Task: estimate the ML-r2SCAN result for trigonal InTiNbO₆ (indium titanium niobium oxide) (space group No. 163).
Answer: estimated band-gap energy 3.06 eV

Q: What does an ML model of the study of adsorption in HSE06+D4 (starting from r²SCAN+rVV10's structures) give for the (121) facet of tetragonal Ir-Sn compound Ir₃Sn₂ (space group No. 83)?
A: The sulfur adsorption energy E_ads at the HSE06-D4 level is -1.95 eV.